These notes report only estimates from a machine-learned model of what the named methods would give, not calculations or measurements. Some random noise has been added.

Based on ML-r2SCAN, the minimum segregation energy (interface minus semiconductor interior, at the most favourable site) for an interstitial vanadium atom at the boundary between Si(001) and a film of amorphous HfTiO4 (remark: an idealized interface; a learned potential made the glass) is estimated at about -0.5 eV.
The ML-r2SCAN data give the dopant segregation energy (positive if the dopant prefers the semiconductor interior to every interface site) for a substitutional C atom at the junction of PdGe and Ge(111) (remark: an idealized interface) as -0.3 eV.
Q: What is the ML-r2SCAN dopant segregation energy (positive if the dopant prefers the semiconductor interior to every interface site) for a single Sb atom replacing Ge at an interface site in the ErSi (CrB type)/Ge(001) stack (remark: an idealized interface)? A: about -1.4 eV.
For N substituting for Ge where Be meets Ge(111) (remark: an idealized interface), the interfacial segregation energy (energy at the preferred interface site, taking the semiconductor interior as zero) expected from ML-r2SCAN is about -2.06 eV.
Method: ML-r2SCAN; property: segregation energy (dopant energy at the best interface site minus that inside the semiconductor); structure: substitutional Zn at the interface of Si(110) with an overlayer of Sc2Pt (relaxed from COD 2106085) (remark: an idealized interface); value: -1.7 eV.
The dopant segregation energy (positive if the dopant prefers the semiconductor interior to every interface site) that ML-r2SCAN assigns to Sn on the Si sublattice at an interface site in the NbSi2/SiGe(001) stack (remark: an idealized interface) is about 0.2 eV.
Turning to an extra Pd atom between lattice sites at an interface site in the ErAu (relaxed from COD 1510124)/SiGe(110) stack (remark: an idealized interface), the ML-r2SCAN segregation energy (final minus initial energy as the dopant leaves the semiconductor interior for the best interface site) amounts to -2.3 eV.
Result for the Ti_i defect at the buried interface of YGa6-covered Si(001) (remark: an idealized interface), ML-r2SCAN level, energy of segregation (dopant at the optimal interface site minus dopant in the semiconductor): -0.76 eV.
For the Mo3Ge (A15)/Si(001) heterointerface hosting Sn substituting for Si (remark: an idealized interface), we find the ML-r2SCAN minimum segregation energy (interface minus semiconductor interior, at the most favourable site) to be -0.3 eV.
Property: interface segregation energy (lowest-energy interface site minus semiconductor bulk site); system: Fe at an interstitial site at the plane of contact between NbB and Si(001) (remark: an idealized interface); ML-r2SCAN value: -2.44 eV.
The solute segregation energy (energy with the dopant at its preferred interface site less that with it in the semiconductor) for Ge on the Si sublattice at the interface that Si(111) forms with VCoSi (remark: an idealized interface), according to ML-r2SCAN, is -0.2 eV.
The ML-r2SCAN result for the segregation energy per atom (most stable interface position minus a position inside the semiconductor) of substitutional Ge on the Si site at the interface of Si(111) with an overlayer of Ir (remark: an idealized interface) is 0.3 eV.
For an interstitial F atom at the interface between Nb3Ga and Si(111) (remark: an idealized interface), we find the ML-r2SCAN bulk-to-interface segregation energy to be -1.8 eV.
ML-r2SCAN predicts the minimum segregation energy (interface minus semiconductor interior, at the most favourable site) for an interstitial Ag atom placed at the Os-on-Si(110) interface (remark: an idealized interface) to be -1.5 eV.
